Q: What does ML-r²SCAN+rVV10 with HSE06 band edges give for orthorhombic AgCuS(110) deposited on cubic Zr(100), coincidence cell 2?
A: The valence band offset (AgCuS relative to Zr) is 0.2 eV.

Q: What does ML-r²SCAN+rVV10 with HSE06 band edges give for cubic MgAl2O4(100) deposited on hexagonal LaSeF(10-10)?
A: The valence band offset (MgAl2O4 relative to LaSeF) is -2.7 eV.

Task: estimate the ML-r²SCAN+rVV10 with HSE06 band edges result for P63mc CdSe(0001)A on P-421m BaSe3(100).
Answer: valence band offset (CdSe relative to BaSe3) -0.1 eV

Task: estimate the ML-r²SCAN+rVV10 with HSE06 band edges result for tetragonal AlInAs2(001) [zincblende (100)] deposited on cubic CsPbCl3(100).
Answer: valence band offset (AlInAs2 relative to CsPbCl3) 0.3 eV

Task: estimate the ML-r²SCAN+rVV10 with HSE06 band edges result for cubic NaCl(110) deposited on tetragonal AcOCl(001).
Answer: valence band offset (NaCl relative to AcOCl) -0.8 eV

Task: estimate the ML-r²SCAN+rVV10 with HSE06 band edges result for anti-Ruddlesden–Popper Ca4Bi2O(001) deposited on cuprite Cu2O(110).
Answer: valence band offset (Ca4Bi2O relative to Cu2O) 1.6 eV

Q: What does ML-r²SCAN+rVV10 with HSE06 band edges give for rhombohedral KYS2(0001) deposited on trigonal La2O3(0001)?
A: The valence band offset (KYS2 relative to La2O3) is 3.3 eV.

Q: What does ML-r²SCAN+rVV10 with HSE06 band edges give for tetragonal Ba3TiS5(001) deposited on cubic InP(100), coincidence cell 2?
A: The valence band offset (Ba3TiS5 relative to InP) is -0.2 eV.

Q: What does ML-r²SCAN+rVV10 with HSE06 band edges give for stannite Cu2CdSnTe4(001) deposited on cubic ZrO2(111)?
A: The valence band offset (Cu2CdSnTe4 relative to ZrO2) is 3.6 eV.

Task: estimate the ML-r²SCAN+rVV10 with HSE06 band edges result for cubic CdSe(110) deposited on cubic SnTe(110), coincidence cell 2.
Answer: valence band offset (CdSe relative to SnTe) -1.5 eV

Q: What does ML-r²SCAN+rVV10 with HSE06 band edges give for trigonal CaMg2As2(10-11) deposited on cubic Ge(100), coincidence cell 3?
A: The valence band offset (CaMg2As2 relative to Ge) is -0.8 eV.

Task: estimate the ML-r²SCAN+rVV10 with HSE06 band edges result for Pbcn BiVO4(010) on C2/c SrGeO3(10-1).
Answer: valence band offset (BiVO4 relative to SrGeO3) 0.4 eV